formula & space group & functional & minimum reflectance of the dip [%] \\
\hline
CaLaRu2Ge2 & P2_1/c & ML-r2SCAN meta-GGA & 42 \\